Estimated by a model fitted to DFT

We ran surrogate r²SCAN+rVV10 on TlBiTe₂(101̄4) [R3̄m]/HfSe₃(001) [P2₁/m] and found that its work of separation is 0.4 J/m².

We ran surrogate r²SCAN+rVV10 on TmAu(100) [Pm3̄m]/Zn₃P₂(001) [P4₂/nmc] (remark: this method failed a lab check: work of separation) and found that its work of separation is 2.3 J/m².

When I-43d Cu15Si4(110) on Pnnm CaBr2(110) is calculated with surrogate r²SCAN+rVV10 (remark: this method failed a lab check: work of separation), the work of separation is 0.4 J/m².

When Ni(111) [Fm3̄m]/CaGeN₂(110) [I4̄2d] is calculated with surrogate r²SCAN+rVV10 (remark: this method failed a lab check: work of separation), the work of separation is 2.1 J/m².

When P-3m1 Ni2In3(0001) on Cmcm BaZnOS(001) is calculated with surrogate r²SCAN+rVV10 (remark: this method failed a lab check: work of separation), the work of separation is 0.6 J/m².

We ran surrogate r²SCAN+rVV10 on ZrW₂(111) [Fd3̄m]/Co₂MnSi(111) [Fm3̄m] and found that its work of separation is 5.1 J/m².

We ran surrogate r²SCAN+rVV10 on CeO₂(111) [Fm3̄m]/C(111) [Fd3̄m] and found that its work of separation is 2.7 J/m².

When CoSn(101̄0) [P6/mmm]/PdTe(0001) [P6₃/mmc] is calculated with surrogate r²SCAN+rVV10, the work of separation is 2.8 J/m².

We ran surrogate r²SCAN+rVV10 on FeRh(100) [Pm3̄m]/CaCl₂(110) [Pnnm] (remark: this method failed a lab check: work of separation) and found that its work of separation is 0.7 J/m².

When R-3m PdCoO2(01-12) on Ibam Na3AgO2(011) is calculated with surrogate r²SCAN+rVV10 (remark: this method failed a lab check: work of separation), the work of separation is 1.2 J/m².

When RhTe(101̄0) [P6₃/mmc]/ScSe(100) [Fm3̄m] is calculated with surrogate r²SCAN+rVV10, the work of separation is 1.1 J/m².

We ran surrogate r²SCAN+rVV10 on MoTe₂(001) [P2₁/m]/TaB(010) [Cmcm] and found that its work of separation is 2.2 J/m².

When Cu₂GeSe₃(010) [Cc]/Mg₂Si(110) [Fm3̄m] is calculated with surrogate r²SCAN+rVV10, the work of separation is 1.3 J/m².

When BaZrO₃(110) [Pm3̄m]/TiPtGe(110) [F4̄3m] is calculated with surrogate r²SCAN+rVV10, the work of separation is 2.5 J/m².

When BeS(111)B [F4̄3m]/InGaO₃(0001) [P6₃/mmc] is calculated with surrogate r²SCAN+rVV10, the work of separation is 2 J/m².

When V₃Sn(100) [Pm3̄n]/LaPb₃(111) [Pm3̄m] is calculated with surrogate r²SCAN+rVV10, the work of separation is 1.9 J/m².

We ran surrogate r²SCAN+rVV10 on TaAs₂(201̄) [C2/m]/W(110) [Pm3̄n] and found that its work of separation is 3.6 J/m².

When ScSi(010) [Cmcm]/MoB₂(101̄4) [R3̄m] is calculated with surrogate r²SCAN+rVV10, the work of separation is 2.5 J/m².

When CdTe(100) [F4̄3m]/Ca₄Sb₂O(001) [I4/mmm] is calculated with surrogate r²SCAN+rVV10, the work of separation is 0.7 J/m².

We ran surrogate r²SCAN+rVV10 on I41md NbP(103) on R-3c LaCuO3(01-12) and found that its work of separation is 3.4 J/m².

When V₃Sb(100) [Pm3̄n]/Ca₃SnO(100) [Pm3̄m] is calculated with surrogate r²SCAN+rVV10 (remark: this method failed a lab check: work of separation), the work of separation is 1.6 J/m².

We ran surrogate r²SCAN+rVV10 on Ni₂Si(101) [Pnma]/TiAl(101) [P4/mmm] and found that its work of separation is 3.9 J/m².

We ran surrogate r²SCAN+rVV10 on Nb(110) [Im3̄m]/Co₂MnGe(110) [Fm3̄m] and found that its work of separation is 4.5 J/m².

We ran surrogate r²SCAN+rVV10 on PdTe₂(0001) [P3̄m1]/W(110) [Im3̄m] and found that its work of separation is 2.5 J/m².

When TiSe₂(0001) [P3̄m1]/HfW₂(111) [Fd3̄m] is calculated with surrogate r²SCAN+rVV10, the work of separation is 2.6 J/m².

When Pd₄S(001) [P4̄2₁c]/LiPb(011̄2) [R3̄m] is calculated with surrogate r²SCAN+rVV10, the work of separation is 2.4 J/m².

When I4/mcm Mo2B(001) on I-4 Cu2ZnSnS4(100) is calculated with surrogate r²SCAN+rVV10 (remark: this method failed a lab check: work of separation), the work of separation is 3.1 J/m².

We ran surrogate r²SCAN+rVV10 on YMg(100) [Pm3̄m]/Hf₂Si(211) [I4/mcm] and found that its work of separation is 2.5 J/m².

When the Au(111)/ZnAl₂O₄(001) interface is calculated with surrogate r²SCAN+rVV10 (remark: this method failed a lab check: a work of adhesion's change between two substrates), the work of separation is 0.8 J/m².

When FePt(101) [P4/mmm]/SrMg₂N₂(0001) [P3̄m1] is calculated with surrogate r²SCAN+rVV10 (remark: this method failed a lab check: work of separation), the work of separation is 1.5 J/m².

When Fm-3m Co2MnGe(110) on I-4 ZnIn2Se4(100) is calculated with surrogate r²SCAN+rVV10 (remark: this method failed a lab check: work of separation), the work of separation is 1.5 J/m².

When PdCu₃(110) [Pm3̄m]/HgPo(110) [Fm3̄m] is calculated with surrogate r²SCAN+rVV10, the work of separation is 2.3 J/m².